Estimated by a model fitted to DFT

ML-predicted HSE06 predicts that a vacant N site beside a Ni_Ga substitution in wurtzite GaN [P63mc] (remark: shallow levels aren't counted) has a location of ε(+2/0) above the valence band edge of 0.92 eV. ML-predicted HSE06 predicts that the first-neighbour pair formed by F substituting for O and Ge at a site normally held by Zn in wurtzite ZnO has a Fermi-level-dependent binding energy at the conduction band's bottom of 0.48 eV. surrogate r2SCAN predicts that the -2 state of vacancy-assisted Te on S sites (with V_S) in ZnS (zinc-blende) has a migration enthalpy of 3.06 eV. ML-predicted HSE06 predicts that substitutional barium on the gallium sublattice next to indium at a gallium site in zinc-blende GaAs (remark: shallow levels aren't counted) has a +1/0 level, VBM-referenced of 0.23 eV. ML-r2SCAN gives interstitial Pd atoms in the 0 charge state in HfO2 [P21/c] (monoclinic) a kinetic barrier to long-range diffusion of 2.34 eV. surrogate HSE06 predicts that an extra, interstitial Li atom beside N in place of one O atom in rutile GeO2 [P42/mnm] has a binding energy of the +6 complex of -1.09 eV. ML-estimated HSE06 gives an oxygen vacancy beside a P_O substitution in α-Al2O3 a stabilization energy of the pair in P_O(0) + v_O(+1) → P_O–v_O(+1) of 2.08 eV. surrogate r2SCAN predicts that Y_Si + V_Si complex [-1] in SiC [F-43m] (3C) has an activation energy for migration of 4.71 eV. ML-r2SCAN gives La migration by the vacancy mechanism in BN [F-43m] (zinc-blende, on B's site, paired with a vacancy of B, charge -3) a long-range migration barrier of 4.07 eV. ML-predicted HSE06 gives mobile interstitial Se with charge +2 in silicon a long-range migration barrier of 1.66 eV. ML-predicted HSE06 gives an Ag substitutional complexed with an interstitial vanadium atom in germanium an E_bind for neutral defects (> 0 is attractive) of 1.93 eV. estimated HSE06 gives P on Zr's site next to interstitial Mn in monoclinic ZrO2 [P21/c] a binding energy (positive if they attract) (between neutral defects) of 1.72 eV.